Estimated by a model fitted to DFT

We ran ML-HSE06 on a complex of Hf substituting for Ga and Hf occupying one In site at nearest-neighbour separation in crystalline InGaZnO4, with Ga and Zn ordered in rows and found that its fixed-charge binding energy (q = +2) is -0.03 eV.